ML estimates for possibly hypothetical materials (not first-principles results):

ML-DFT-HSE06 predicts that substitutional F on the S site (FS) in orthorhombic Nb2 P1 S10 (P2_12_12) (remark: further charges may be stable) has a transition level above valence band (0/-1) of 0.93 eV. ML-DFT-r2SCAN gives an isolated Mn solute atom in α-Ta a heat of solution from its element of 0.27 eV. ML-DFT-r2SCAN predicts that Er2ScCoNi2Ge9 (Cmmm) has a bulk modulus of 110 GPa. ML-DD-RSH-CAM gives a N-site vacancy (VN) in monoclinic gallium yttrium nitride (Ga3YN4) (Pm) (remark: further charges may be stable) a transition level above valence band (+1/0) of 2.80 eV. ML-r²SCAN+rVV10 gives monolayer α-In2Se3 (octahedral In down) on Ru(10-11) a unrelaxed work of separation of 3.69 J/m². ML-r²SCAN+U+rVV10 gives orthorhombic scandium uranium telluride (ScUTe6) (Amm2) a predicted band gap of 0.00 eV. ML-r²SCAN+rVV10 predicts that amorphous silicon boron phosphorus oxide (Si0.82B0.13P0.05O1.96) (remark: a learned potential made the glass) has a Young's modulus of 57 GPa. ML-G0W0 with spin-orbit coupling predicts that tetragonal Ge4 S3 Se1 (I-42m) has a predicted band gap of 1.48 eV. ML-DFT-HSE06 gives triclinic mercury technetium fluoride (Hg2TcF6) (P-1) a predicted band gap of 2.55 eV. ML-DFT-r2SCAN gives tetragonal Na1 O12 Se2 Ta3 (P-42_1m) a formation energy of -2.29 eV per atom. ML-r²SCAN+rVV10 gives amorphous HfAlScON (28.6 at.% Hf, 8.9 at.% Al, 2.8 at.% Sc, 29.9 at.% O and 29.9 at.% N) (remark: a learned potential made the glass) a density of 8.50 g/cm³. ML-DFT-r2SCAN predicts that monoclinic sodium cadmium tin phosphide (Na2Cd2Sn2P7) (C2) has a mean electron effective mass of 0.51 electron masses.